Surrogate-model predictions

| Compound | Space group | System | Method | Result |
|---|---|---|---|---|
| bulk 2H-MoS2 | - | Y atom at an interstitial site in the +3 charge state | ML-predicted r2SCAN | migration barrier 1.46 eV |
| ZrO2 | P21/c | interstitial Lu diffusion, monoclinic, charge +3 | ML-r2SCAN | activation energy for migration 2.14 eV |
| BeO | P63mc | Hf on the Be site paired with a Be vacancy [0], wurtzite | ML-predicted HSE06 | migration barrier 2.51 eV |
| GeO2 | P3121 | N_O–V_O complex in charge state +3, α-quartz | ML-HSE06 | migration enthalpy 2.7 eV |
| Ge | Fd-3m | Ni migration by the interstitial mechanism, diamond-cubic, charge +1 | ML-predicted r2SCAN | rate-limiting migration barrier 0.12 eV |
| C | Fd-3m | -1 state of Sc_C + V_C complex, diamond-cubic | ML-estimated HSE06 | diffusion barrier 9.17 eV |
| ZnS | F-43m | Si_Zn–V_Zn pair [-2], zinc-blende | ML-r2SCAN | migration enthalpy 1.83 eV |
| HfO2 | P21/c | Pd in interstitial configuration with charge +1, monoclinic | ML-predicted HSE06 | hopping barrier for long-range diffusion 2.84 eV |
| rhombohedral LaAlO3 | - | diffusing Au interstitials with charge +3 | surrogate HSE06 | rate-limiting migration barrier 2.56 eV |
| Al2O3 | - | P_int in charge state +3, θ-phase | estimated r2SCAN | diffusion barrier 1.91 eV |
| zinc-blende AlAs | - | interstitial Be in the +2 charge state | ML-estimated r2SCAN | diffusion barrier 0.56 eV |
| InP | F-43m | vacancy-mediated Mo_In (V_In partner) [0], zinc-blende | ML-predicted HSE06 | hopping barrier for long-range diffusion 2.11 eV |
| In2O3 | - | interstitial Sb atoms with charge -1, bixbyite | ML-r2SCAN | kinetic barrier to long-range diffusion 1.34 eV |
| Cu2O | Pn-3m | N atom at an interstitial site with charge +1, cuprite | ML-estimated HSE06 | long-range migration barrier 1.38 eV |
| wurtzite ZnO | - | Co in interstitial configuration with charge +1 | estimated r2SCAN | migration barrier 0.69 eV |
| fcc Pt | - | Li_Pt bound to a nearest-neighbour Pt vacancy | ML-r2SCAN | kinetic barrier to long-range diffusion 0.98 eV |
| Y2O3 | - | Cd_Y with a neighbouring V_Y carrying total charge -4, bixbyite | ML-r2SCAN | kinetic barrier to long-range diffusion 2.32 eV |
| Sc2O3 | Ia-3 | Cu(i) [+1], bixbyite | ML-estimated r2SCAN | migration energy 0.78 eV |
| Y3Al5O12 | - | diffusing Pd interstitials with charge 0, garnet | estimated HSE06 | rate-limiting migration barrier 0.56 eV |
| SiC | - | diffusing Ti interstitials carrying total charge 0, 3C | surrogate r2SCAN | kinetic barrier to long-range diffusion 2.13 eV |
| β-Si3N4 | - | interstitial Zn atoms, q = +2 | surrogate HSE06 | migration energy 0.07 eV |
| CaF2 | Fm-3m | S(F) diffusing via V(F) with charge -2, fluorite-type | ML-predicted r2SCAN | migration barrier 3.04 eV |
| YOF | - | interstitially diffusing S in the -2 charge state, rhombohedral | ML-estimated HSE06 | migration barrier 1.69 eV |
| ZrSiO4 | I41/amd | As interstitial [+1], zircon-type | ML-HSE06 | migration barrier 0.66 eV |
| β-Ga2O3 | - | interstitial Ni atoms in the 0 charge state | ML-r2SCAN | migration barrier 0.33 eV |
| hafnon, HfSiO4 | - | vacancy-mediated P_O (V_O partner) with charge -1 | surrogate HSE06 | migration enthalpy 4.06 eV |
| α-quartz SiO2 | - | interstitially diffusing B carrying total charge +1 | ML-estimated HSE06 | long-range migration barrier 1.69 eV |
| SnO | - | interstitially diffusing Ge in the +2 charge state, tetragonal | surrogate HSE06 | activation energy for migration 0.96 eV |
| InGaAs2 | - | interstitial Ru with charge +1, ordered zinc-blende | ML-predicted r2SCAN | migration energy 0.54 eV |
| rock-salt TiC | - | interstitial He atom | ML-predicted r2SCAN | diffusion barrier 1.43 eV |
| anatase TiO2 | - | Zn_int with charge 0 | surrogate r2SCAN | hopping barrier for long-range diffusion 0.8 eV |
| CdTe | F-43m | diffusing Mo interstitials carrying total charge +2, zinc-blende | estimated r2SCAN | migration enthalpy 0.89 eV |